Surrogate-model predictions

bixbyite indium oxide, sodium–nitrogen defect pair ($\mathrm{Na_{In}}$–$\mathrm{N_{O}}$)
functional: estimated HSE06
E$_{bind}$ ($\mathrm{N_{O}}^{+4}$ + $\mathrm{Na_{In}}^{-2}$ -> ($\mathrm{N_{O}}$–$\mathrm{Na_{In}}$)$^{+2}$, positive = bound): 3.68 eV

beta-gallium oxide, manganese–sulfur defect pair ($\mathrm{Mn_{i}}$–$\mathrm{S_{O}}$)
functional: estimated HSE06
E$_{bind}$ ($\mathrm{S_{O}}^{+4}$ + $\mathrm{Mn_{i}}^{+2}$ -> ($\mathrm{S_{O}}$–$\mathrm{Mn_{i}}$)$^{+6}$, positive = bound): -1.87 eV

wurtzite GaN [P63mc], interstitial H next to interstitial Li
functional: estimated HSE06
E$_{bind}$ ($\mathrm{H_{i}}^{+1}$ + $\mathrm{Li_{i}}^{+1}$ -> ($\mathrm{H_{i}}$–$\mathrm{Li_{i}}$)$^{+2}$, positive = bound): -0.23 eV

diamond cubic silicon [Fd-3m], platinum–germanium defect pair ($\mathrm{Pt_{Si}}$–$\mathrm{Ge_{Si}}$)
functional: estimated HSE06
E$_{bind}$ ($\mathrm{Ge_{Si}}^{0}$ + $\mathrm{Pt_{Si}}^{-1}$ -> ($\mathrm{Ge_{Si}}$–$\mathrm{Pt_{Si}}$)$^{-1}$, positive = bound): 0.01 eV

hafnium silicate [I4$_{1}$/amd], strontium–niobium defect pair ($\mathrm{Sr_{Si}}$–$\mathrm{Nb_{Hf}}$)
functional: ML-HSE06
E$_{bind}$ (Fermi level at the conduction band minimum, positive = bound): -0.74 eV

wurtzite aluminum nitride [P6$_{3}$mc], chlorine–calcium defect pair ($\mathrm{Cl_{N}}$–$\mathrm{Ca_{Al}}$)
functional: ML-predicted HSE06
E$_{bind}$ ($\mathrm{Ca_{Al}}^{-1}$ + $\mathrm{Cl_{N}}^{+2}$ -> ($\mathrm{Ca_{Al}}$–$\mathrm{Cl_{N}}$)$^{+1}$, positive = bound): 1.46 eV

monoclinic hafnium oxide [P2$_{1}$/c], rhenium–carbon defect pair ($\mathrm{Re_{Hf}}$–$\mathrm{C_{O}}$)
functional: ML-estimated HSE06
E$_{bind}$ ($\mathrm{C_{O}}^{+6}$ + $\mathrm{Re_{Hf}}^{+2}$ -> ($\mathrm{C_{O}}$–$\mathrm{Re_{Hf}}$)$^{+8}$, positive = bound): -2.4 eV

InGaZnO4 [P2/m], O on Zn's site next to Sc on In's site, an ordered alloy
functional: ML-predicted HSE06
E$_{bind}$ ($\mathrm{O_{Zn}}^{+1}$ + $\mathrm{Sc_{In}}^{0}$ -> ($\mathrm{O_{Zn}}$–$\mathrm{Sc_{In}}$)$^{+1}$, positive = bound): 0.23 eV

zinc-blende SiGe [F-43m], Ge on Si's site next to P on Si's site, an ordered alloy
functional: ML-estimated HSE06
E$_{bind}$ ($\mathrm{Ge_{Si}}^{0}$ + $\mathrm{P_{Si}}^{+1}$ -> ($\mathrm{Ge_{Si}}$–$\mathrm{P_{Si}}$)$^{+1}$, positive = bound): 0.01 eV

monoclinic zirconia [P2$_{1}$/c], cobalt–carbon defect pair ($\mathrm{Co_{i}}$–$\mathrm{C_{Zr}}$)
functional: ML-estimated HSE06
E$_{bind}$ ($\mathrm{C_{Zr}}^{+2}$ + $\mathrm{Co_{i}}^{+3}$ -> ($\mathrm{C_{Zr}}$–$\mathrm{Co_{i}}$)$^{+5}$, positive = bound): 0.75 eV

beta-silicon nitride, sodium–sodium defect pair ($\mathrm{Na_{i}}$–$\mathrm{Na_{Si}}$)
functional: estimated HSE06
E$_{bind}$ ($\mathrm{Na_{Si}}^{-2}$ + $\mathrm{Na_{i}}^{+1}$ -> ($\mathrm{Na_{Si}}$–$\mathrm{Na_{i}}$)$^{-1}$, positive = bound): 2.04 eV

zinc-blende cadmium telluride, hydrogen–nitrogen defect pair ($\mathrm{H_{i}}$–$\mathrm{N_{Te}}$)
functional: ML-estimated HSE06
E$_{bind}$ ($\mathrm{N_{Te}}^{-1}$ + $\mathrm{H_{i}}^{+1}$ -> ($\mathrm{N_{Te}}$–$\mathrm{H_{i}}$)$^{0}$, positive = bound): 1.75 eV